Estimates, from a fitted model

For each compound: ML-estimated band gap E_g [electron volts]; ML-estimated thermal conductivity [W/(cm K)]
orthorhombic Sn₀.₀₇Ge₀.₉₃Se [No. 62]: 1.12 0.0124
SrV2Sb2O11: 2.28 0.0280
Lu0.6Yb0.4VO4: 3.62 0.0480
InAgS1.99Se0.01: 1.91 0.0124
Ge₀.₁Si₀.₉S: 1.91 0.0312
EuSiHgSe₄: 2.16 0.0078
dysprosium trihydride (DyH₃): 2.55 0.065
Cs₀.₉₄Y₀.₀₆: 2.92 0.101